According to ML-r2SCAN, WRe3C2 (space group Pmn21) has a predicted energy gap of 0.00 eV.
At the ML-r2SCAN level, P2SeSr3 (space group P-3m1) shows a predicted energy gap of 1.04 eV.
According to ML-r2SCAN+rVV10, As20Ce2Mn14Ra7Sr3Zr (space group I4/mmm) has a predicted energy gap of 0.03 eV.
At the ML-r2SCAN level, Mo6Nb5Ta (space group Immm) shows a predicted energy gap of 0.00 eV.